ML estimates for materials that may not exist (not simulated directly):

BaSb2O4 (No. 135) | ML-r2SCAN shifted to the HSE06 gap | n (E ∥ c, λ = 589 nm): 2.08
CsK2Li3Zn3O9 (No. 5) | ML-r2SCAN+U shifted to the HSE06 gap | n (E ∥ c, λ = 589 nm): 1.78